Estimates, from a fitted model

compound | ML-estimated characteristic Debye temperature [kelvins]
TbSb12Ru4 = 262
Yb₁₀Al₃Ru = 170
RuTe₃ = 251
Sm₄FeGa₅.₆₃Ge₆.₃₇ = 290
Pb0.07Sn0.93Se0.2Te0.8 = 194
SrP₂Cu₂ = 337
KCdBi = 144
Ca2Mg4Pd3 = 273
TaAsO = 349
RbPrCdTe₃ = 142
TbRh2NO2 = 381
La₆ZnBi₁₅ = 148
Nd₂Fe₃H₂O₈ = 437
MgRu₄P₁₂ = 577
Ba₀.₇₆₅Sr₀.₀₈₅Ir₄As₁₂ (Im3̄, #204) = 305
YTiSb = 274